Estimates for ideal, clean interfaces

With surrogate r²SCAN+rVV10, we obtain for a film of hcp Er (0001) on monoclinic TaSb$_{2}$ (001) a work of interfacial separation of 3.25 J m-2.
Calculations on a film of hexagonal Co (0001) on cubic SrHg (111) with surrogate r²SCAN+rVV10 yield a work of interfacial separation of 2.13 J m-2.
With surrogate r²SCAN+rVV10, we obtain for Ru (0001)/Si-terminated RuSi (111) (remark: this method has passed no lab check, and failed one on pairs that react) a work of separation (WoS) of 4.63 J m-2.
With surrogate r²SCAN+rVV10, we obtain for P42/mnm RuO2(110) on Fd-3m C(100) (remark: this method failed a lab check: work of separation) a work of interfacial separation of 3.33 J m-2.
With surrogate r²SCAN+rVV10, we obtain for P63/mmc Ho(10-10) on Pm-3m CsCl(100) (remark: this method failed a lab check: work of separation) a work of interfacial separation of 0.49 J m-2.
With surrogate r²SCAN+rVV10, we obtain for R-3c Ni3C(10-14) on P6/mmm MgB2(0001) a work of interfacial separation of 4.62 J m-2.
With surrogate r²SCAN+rVV10, we obtain for P-6m2 LiPd(0001) on P2/c ScTaO4(110) (remark: this method failed a lab check: work of separation) a work of interfacial separation of 1.06 J m-2.
Calculations on Al$_{3}$Sc (111)/NbN (001) with surrogate r²SCAN+rVV10 (remark: this method has passed no lab check, and failed one on pairs that react) yield a work of separation (WoS) of 1.78 J m-2.
With surrogate r²SCAN+rVV10, we obtain for La (001)/rock salt-type TaN (110) (remark: this method has passed no lab check, and failed one on pairs that react) a work of separation (WoS) of 3.18 J m-2.
Calculations on a film of tetragonal Hf$_{3}$Te$_{2}$ (001) on cubic TaN (100) with surrogate r²SCAN+rVV10 yield a work of interfacial separation of 0.83 J m-2.
Calculations on a film of cubic PtAl (110) on TaN (11$\bar{2}$0) [P$\bar{6}$2m] with surrogate r²SCAN+rVV10 yield a work of interfacial separation of 2.02 J m-2.
With surrogate r²SCAN+rVV10, we obtain for P-31m SrSb2O6(11-20) on C2/m MnPS3(001) a work of interfacial separation of 0.32 J m-2.